Machine-learning estimates, not calculations

| Formula | Functional | Remark | Work of separation [J/m²] |
|---|---|---|---|
| Fm-3m Ir(111) on P63/mmc YSF(10-10) | ML-estimated r2SCAN+rVV10 | this method failed a lab check: work of separation | 1.4 |
| Fm-3m GeTe(100) on I-42d AgGaS2(101) | ML-estimated r2SCAN+rVV10 | - | 0.6 |
| distrontium silicide (001) [Pnma] with a V$_3$B$_2$(110) [P4/mbm] overlayer | ML-estimated r2SCAN+rVV10 | this method failed a lab check: work of separation | 2.4 |
| zinc germanium nitride (100) [Pna2$_1$] with an aluminum nitride (0001)B [P6$_3$mc] overlayer | ML-estimated r2SCAN+rVV10 | - | 3.2 |
| beryllium selenide (111)A [F$\bar{4}$3m] with a SnSb$_2$Te$_4$(0001) [R$\bar{3}$m] overlayer | ML-estimated r2SCAN+rVV10 | - | 0.3 |
| niobium pentoxide (100) [C2/c] with a Nb$_4$AlC$_3$(0001) [P6$_3$/mmc] overlayer | ML-estimated r2SCAN+rVV10 | this method failed a lab check: work of separation | 2.9 |
| Ca$_3$SnO(110) [Pm$\bar{3}$m] with a Si$_2$CN$_4$(100) [Aea2] overlayer | ML-estimated r2SCAN+rVV10 | - | 1.5 |
| scandium digermanide (010) [Cmcm] with a Co$_2$FeAl(110) [Fm$\bar{3}$m] overlayer | ML-estimated r2SCAN+rVV10 | - | 3.3 |
| TaNi$_3$(001) [Pmmn] with a LaMg(110) [Pm$\bar{3}$m] overlayer | ML-estimated r2SCAN+rVV10 | - | 3.4 |
| magnesium(0001) [P6$_3$/mmc] with a niobium(110) [Im$\bar{3}$m] overlayer | ML-estimated r2SCAN+rVV10 | - | 2.6 |
| germanium(111) [Fd$\bar{3}$m] with a BaMg$_2$As$_2$(0001) [P$\bar{3}$m1] overlayer | ML-estimated r2SCAN+rVV10 | - | 1.1 |
| KSnAs(10$\bar{1}$0) [P6$_3$mc] with a chromium(100) [Im$\bar{3}$m] overlayer | ML-estimated r2SCAN+rVV10 | this method failed a lab check: work of separation | 1.8 |
| Fd-3m Si(111) on Pm-3m PbTiO3(100) | ML-estimated r2SCAN+rVV10 | - | 1.7 |
| Ta(110) on MoO2(100) (tugarinovite structure) | ML-estimated r2SCAN+rVV10 | this method has passed no lab check, and failed one on pairs that react | 3.4 |
| ZrMo$_2$(111) [Fd$\bar{3}$m] with a NiMnSb(111) [F$\bar{4}$3m] overlayer | ML-estimated r2SCAN+rVV10 | - | 4 |
| beryllium sulfide (110) [F$\bar{4}$3m] with a PtCoO$_2$(01$\bar{1}$2) [R$\bar{3}$m] overlayer | ML-estimated r2SCAN+rVV10 | this method failed a lab check: work of separation | 0.8 |
| calcium hexafluoroplatinate (11$\bar{2}$0) [R$\bar{3}$] with a selenium(10$\bar{1}$0) [P3$_1$21] overlayer | ML-estimated r2SCAN+rVV10 | - | 0.4 |
| tantalum diboride (0001) [P6/mmm] with an iron carbide (010) [Pnma] overlayer | ML-estimated r2SCAN+rVV10 | - | 5.1 |
| magnesium germanide (111) [Fm$\bar{3}$m] with a MgPd(111) [Pm$\bar{3}$m] overlayer | ML-estimated r2SCAN+rVV10 | this method failed a lab check: work of separation | 2.5 |
| cerium(111)/silicon carbide (11$\bar{2}$0) (4H type) interface | ML-estimated r2SCAN+rVV10 | this method failed its lab check | 3.2 |
| zirconia(100) [Pca2$_1$] with a diniobium carbide (100) [Pnma] overlayer | ML-estimated r2SCAN+rVV10 | this method failed a lab check: work of separation | 2.2 |
| P3221 SiO2(10-10) on I4/mmm Li2CN2(101) | ML-estimated r2SCAN+rVV10 | - | 1.9 |
| lithium chloride (100) [Fm$\bar{3}$m] with an erbium(0001) [P6$_3$/mmc] overlayer | ML-estimated r2SCAN+rVV10 | this method failed a lab check: work of separation | 0.5 |
| antimony(0001)/tantalum nitride (10$\bar{1}$0) (tungsten carbide type) interface | ML-estimated r2SCAN+rVV10 | this method has passed no lab check, and failed one on pairs that react | 0.5 |
| AgScSe$_2$(10$\bar{1}$0) [P$\bar{3}$m1] with a Bi$_4$O$_7$(010) [P$\bar{1}$] overlayer | ML-estimated r2SCAN+rVV10 | - | 0.4 |
| cesium(100) [Im$\bar{3}$m] with a silver(100) [Fm$\bar{3}$m] overlayer | ML-estimated r2SCAN+rVV10 | - | 0.8 |
| InGaO$_3$(10$\bar{1}$2) [P6$_3$/mmc] with a titanium ditelluride (0001) [P$\bar{3}$m1] overlayer | ML-estimated r2SCAN+rVV10 | this method failed a lab check: work of separation | 0.4 |
| OsAl$_2$(001) [I4/mmm] with a Sb$_2$Te(0001) [P$\bar{3}$m1] overlayer | ML-estimated r2SCAN+rVV10 | this method failed a lab check: work of separation | 1.1 |
| LuPd(110) [Pm$\bar{3}$m] with a Nb$_5$Ge$_3$(110) [I4/mcm] overlayer | ML-estimated r2SCAN+rVV10 | - | 2.8 |
| magnesium silicide (111) [Fm$\bar{3}$m] with a MgBe$_2$N$_2$(0001) [P$\bar{3}$m1] overlayer | ML-estimated r2SCAN+rVV10 | - | 0.6 |
| molybdenum monocarbide (11$\bar{2}$0) [P$\bar{6}$m2] with a copper(111) [Fm$\bar{3}$m] overlayer | ML-estimated r2SCAN+rVV10 | - | 3.4 |
| ErMg(110) [Pm$\bar{3}$m] with a Pd$_{16}$S$_7$(110) [I$\bar{4}$3m] overlayer | ML-estimated r2SCAN+rVV10 | - | 3.7 |